Surrogate-model predictions

Crystal; Theory; Remark; Work of separation [J/m²]
I4/mcm TiSb2(112) on Fm-3m Co2MnSi(110); ML-estimated r2SCAN+rVV10; -; 2.47
tetragonal Pd4S(110)/orthorhombic MgB4(101) interface; ML-estimated r2SCAN+rVV10; this method failed a lab check: work of separation; 3.46
CsCl-type TmTl(110)/tetragonal PdHg(110) interface; ML-estimated r2SCAN+rVV10; -; 2.23
P21212 Pd7Se4(010) on P42/mnm CrO2(110); ML-estimated r2SCAN+rVV10; -; 1.22
cubic InP(110)/orthorhombic antiperovskite Sr3SiO(100) interface; ML-estimated r2SCAN+rVV10; -; 1.39
R3m NiS(02-21) on Pm-3m CoAl(111); ML-estimated r2SCAN+rVV10; -; 3.28
Ir(001) on ZnWO4(010) (wolframite structure); ML-estimated r2SCAN+rVV10; this method failed a lab check: a work of adhesion's change between two substrates; 1.13
hexagonal Pt2B(0001)/tetragonal TeO2(110) interface; ML-estimated r2SCAN+rVV10; this method failed a lab check: work of separation; 1.04
orthorhombic Zn2SnO4(001) [spinel (100)]/cubic GeTe(100) interface; ML-estimated r2SCAN+rVV10; -; 1.46
cubic ZrN(100)/cubic Mo3Si(110) interface; ML-estimated r2SCAN+rVV10; -; 3.16
tetragonal HfH2(112)/tetragonal RbAlF4(100) interface; ML-estimated r2SCAN+rVV10; this method failed a lab check: work of separation; 0.8
hexagonal Co(10-11)/CsCl-type SmRh(110) interface; ML-estimated r2SCAN+rVV10; -; 3.28